# Neural-network predictions for possibly hypothetical materials (not calculations)

GaAl3P4 in P-43m
functional: ML-r²SCAN and r²SCAN+rVV10
static dielectric constant ε0: 10

Ta2B(101)–Cr(110) interface
functional: ML-r²SCAN+rVV10
remark: this method failed a lab check
work of separation: 4.4 J m⁻²

protactinium tantalum aluminum oxide PaTa2Al3O12 in Fddd
functional: ML-HSE06 hybrid DFT
estimated band gap Eg: 4.7 eV

amorphous SiO2/HfO2 with an oxide layer of V, at 3.6×10¹⁴ cations/cm²
functional: ML-r2SCAN meta-GGA
remark: a learned potential made the glass; this method failed a lab check; the HfO2 is largely crystalline
Vth change: -0.23 V